Estimates, from a fitted model

Columns: ML-estimated Debye temperature [K]; ML-estimated thermal conductivity [W m⁻¹ K⁻¹]
Gd4P9Fe8: 394 5.0
TbAl7Cu3: 473 35.5
Nb0.04B2Mo0.96: 774 71
LuPd4P2: 251 9.6
AlNi2Os: 355 33.8
Ca3SiH12S2O17: 426 1.21
LaSiPd: 243 5.9
AsRu3Rh: 341 13.0
Ti0.99V0.01B1.97: 1216 109
Ho2Mn3CoSe4O18: 355 1.92
Sr0.2Eu0.8: 119 1.41
Nd3Ni2Te0.2B1.8N2.9: 340 11.0
Ni1.73Co0.27P: 404 9.3
ZrMn2FeGe3: 423 3.17
NaFeSb: 239 4.21
ZrV2Al: 342 16.3